Rough figures, taken from calculations and perturbed at random.

We consider a vacancy–F defect pair (v$_{\mathrm{Al}}$–F$_{\mathrm{O}}$) in α-aluminum oxide (#167), for which the approximate r2SCAN ε(0/1-) − E$_v$ is 0.63 eV.
Modelling an O–Ga defect pair (O$_{\mathrm{i}}$–Ga$_{\mathrm{In}}$) in c-indium(III) oxide with approximate HSE06, one finds that the pairing energy for neutral pair from neutral constituents (positive means attraction) is 0.20 eV.
The predicted migration barrier in all three dimensions for B-vacancy-assisted migration of B-site Si in boron arsenide (#216, zinc-blende, -2 charge state), using approximate r2SCAN, is 4.06 eV.
At the approximate HSE06 level, the E$_c$ − ε(2+/1+) for a Si–N defect pair (Si$_{\mathrm{Ge}}$–N$_{\mathrm{O}}$) in α-quartz germania (#152) (remark: the host may rearrange around N_O–Si_Ge(+2)) is about 4.6 eV.
Method: approximate r2SCAN; property: ε(1+/1-) − E$_v$; structure: F on O's site next to La on Al's site in α-Al2O3 (R-3c); value: about 5.95 eV.
Using approximate r2SCAN+rVV10, we find that the work of separation for Pa-3 PtAs2(110) on I-42d CuInSe2(110) is about 1.2 J/m2.
Evaluating the highest TS energy among impurity hops for Ga-vacancy-assisted migration of Ga-site Sc in gallium arsenide (#216, zinc-blende, -3 charge state) with approximate r2SCAN gives about 0.4 eV.
Density functional theory with approximate PBE0 puts the pairing energy for (B$_{\mathrm{Si}}$–v$_{\mathrm{O}}$)$^{4-}$ formed from B$_{\mathrm{Si}}^{1-}$ + v$_{\mathrm{O}}^{3-}$ (positive means attraction) for a vacancy–B defect pair (v$_{\mathrm{O}}$–B$_{\mathrm{Si}}$) in hafnium silicate (#141) (remark: B_Si–v_O(-4) has rearranged away from the named sites; some electrons of B_Si–v_O(-4) may be the host's own; B_Si–v_O(-4) may not be converged; some electrons of v_O(-3) may be the host's own) at about -1.13 eV.
Using approximate HSE06, we find that the segregation energy from bulk GaN for bismuth occupying the nitrogen site at the boundary between the AlN layer and the underlying GaN(0001) (impurity sheet density 2.85×10¹⁴ cm⁻²) is 0.07 eV.
The value we adopt for the approximate HSE06 ε(0/1-) − E$_v$ of a P–F defect pair (P$_{\mathrm{C}}$–F$_{\mathrm{C}}$) in 4H-silicon carbide (remark: at or just beyond a band edge in HSE06) is 3.1 eV.
The entry for Bi$_2$Al$_4$O$_9$(100) [Pbam] with a La$_2$O$_3$(110) [Ia$\bar{3}$] overlayer records the approximate r2SCAN+rVV10 with HSE06 band edges valence band offset ΔE$_v$ (positive if lower in Bi$_2$Al$_4$O$_9$) as -0.3 eV.
When Pt(111)/ZrO2-terminated cubic perovskite-type BaZrO$_3$(001) (remark: this method failed a lab check: a work of adhesion's change between two substrates) is treated with approximate r2SCAN+rVV10, the work of separation is about 2.00 J/m2.
